Estimates, from a fitted model

# ML-estimated refractive index; ML-estimated energy gap [eV]; ML-estimated bulk modulus [gigapascals]; ML-estimated thermal conductivity [W/(cm K)]
SrBr0.9Cl0.1F | 1.71, 6.9, 51, 0.013
BeH8Br4N2 | 1.68, 4.9, 14.3, 0.011
Sr0.4Ca0.6SiO3 | 1.67, 7.2, 95, 0.026
Na6ZnS4O16 (P21/c) | 1.51, 6.5, 41.4, 0.014
ScH3I2O8 | 1.87, 4.2, 33.9, 0.011
(NH4)2TiCl6 (Fm-3m) | 1.78, 3.0, 13.9, 0.013
Rb2Pb(SeO4)2 | 1.76, 4.1, 36.8, 0.009
Rb2FeI4 | 1.86, 2.5, 12.0, 0.0069
K3DyF6 (potassium dysprosium fluoride) | 1.37, 9.5, 34.2, 0.021
Rb2SeF6 | 1.47, 4.9, 17.8, 0.008
NaH2PO3 | 1.49, 7.9, 28.4, 0.022
Ge0.13Si0.87O2 | 1.57, 7.6, 45.4, 0.039
MgMoF6 (magnesium molybdenum fluoride) | 1.47, 2.5, 23.9, 0.040
DyBiO3 | 2.31, 2.9, 86, 0.015
Mg2V1.4P0.6O7 | 1.85, 3.3, 96, 0.030
SrBr2(H2O)2 | 1.71, 6.0, 25.7, 0.012
Zr3O3As2 | 3.64, 0.8, 127, 0.043
Na6S2BrO8F | 1.47, 6.3, 40.5, 0.013
RbAlS2 (rubidium aluminum sulfide) | 1.90, 4.6, 24.6, 0.017
K2Ca(CS3)2 | 1.92, 3.7, 18.5, 0.013
NdSr2Te4H5O14 | 1.87, 3.9, 43.2, 0.011
CsK3Ti2F12 (cesium potassium titanium fluoride) | 1.46, 5.7, 26.1, 0.014
Na2Ni(SO4)2 | 1.57, 4.4, 52, 0.029
Sc0.59Al0.41N (scandium aluminum nitride) | 2.68, 2.7, 202, 0.09